Output of a DFT surrogate for known or invented materials (not first-principles results).

When tetragonal BaCaTi<sub>2</sub>O<sub>6</sub> (space group P4/mmm, No. 123) is calculated with ML-r2SCAN, the longitudinal sound velocity is 8.20 km/s.